compound; space group; case; method; remark; result
Rb2HfSe3; Cmcm; -; ML-r²SCAN+rVV10; -; hole mass 0.66 m_e
glassy Ta₁₀Si₇₆P₁₄ (at.%); -; -; ML-r²SCAN; "a learned potential made the glass; the modulus is about 15% above a fully relaxed glass's"; Young's modulus 103 GPa
Ga₃AsP₂; Cc; C atom occupying a P lattice site (C_P); ML-HSE06; further charges may be stable; transition level above valence band (0/-1) 0.02 eV
C-doped Al at 650 K; -; -; ML-r²SCAN; -; free energy of segregation to grain boundaries -0.47 eV
SrY₂SnO₆; R3; Y on the Sn site (Y_Sn), in the growth that favours it most; ML-r²SCAN with HSE06 band edges; further charges may be stable; formation energy with Fermi level in mid gap 0.21 eV
Ca₃ZrTi₂Mn₃N₉; P2₁3; -; ML-r²SCAN; -; shear modulus 72 GPa
CrAmOS₂; C2/m; -; ML-DD-RSH-CAM with spin-orbit coupling; -; estimated band gap 1.03 eV
Tl-doped Mo at 900 K; -; -; ML-r²SCAN; -; free energy of segregation to grain boundaries -1.31 eV
AgCa₂(110) slab; Pmmn; -; ML-RPBE; -; adsorption energy of N by RPBE -0.91 eV
AlGaAs (Al fraction 0.3125)–InGaP (In fraction 0.6875) heterointerface on Si₀.₃₁₂₅Ge₀.₆₈₇₅(001); -; -; ML-HSE06 with spin–orbit coupling; this method failed a lab check; electron barrier from the first layer into the second -0.27 eV
Ba₃NiTa₂O₉ (barium nickel tantalate); I4mm; -; ML-r²SCAN+U; -; mean linear thermal expansion at 300 K 9.7 ppm/K
PrCuGa; P-6m2; -; ML-r²SCAN; -; shear modulus 29.1 GPa
GaP (gallium(III) phosphide); Fm-3m; (311) surface plane; an ML model of the study of adsorption in HSE06 (starting from r²SCAN's structures); -; adsorption energy of CO by HSE06 -0.34 eV
R-3m PtCoO₂(01-12) contact to F-43m GaSb(100); -; -; ML-r²SCAN+rVV10 with HSE06 band edges; this method failed a lab check; electron barrier 0.63 eV
monolayer HfSe2 on MoSi2(110); -; -; ML-r²SCAN+rVV10 with HSE06 band edges; this method failed a lab check; electron barrier 0.22 eV
ordered Y₂ZrSc₁.₅In₃.₅NO₁₁; P-1; -; ML-r²SCAN; without LO-TO splitting; highest zone-center phonon 709 cm-1
MgCa₂S₃; Imm2; -; ML-r²SCAN+rVV10; -; estimated band gap 2.92 eV
BaLu₂S₄; Pnma; -; ML-r²SCAN+rVV10; -; formation energy -2.48 eV/atom
Sr₂RhZn₃Sn₄; P-4m2; -; ML-r²SCAN; -; formation energy -0.43 eV/atom
ML Bi₂Se₃ on an Os(10-10) electrode; -; -; ML-r²SCAN+rVV10 with HSE06 band edges; this method failed a lab check; electron barrier -0.41 eV
BL GeP₂; -; -; ML-r²SCAN+rVV10; this method failed a lab check; work of separation 0.301 J/m²
Sc3SiB6; Imma; B and Si on each other's sites, charge: 0; ML-r²SCAN; -; energy to exchange two nearby atoms 2.28 eV
W; Im-3m; dilute Si solute; ML-r²SCAN; -; heat of solution from its element 0.53 eV
Y₂MgSn₂; Immm; -; ML-HSE06; -; estimated band gap 0.00 eV